Estimated by a model fitted to DFT

1. 4H-SiC (P63mc, no. 186), As(Si)-K(C) associate: ML-predicted HSE06 hybrid DFT (remark: shallow levels aren't counted) E_CBM - E(0/+) 2.07 eV
2. 2H-WS2, Te(S)-Mn(i) associate: surrogate HSE06 hybrid DFT (remark: shallow levels aren't counted) E_CBM - E(+/2+) 0.87 eV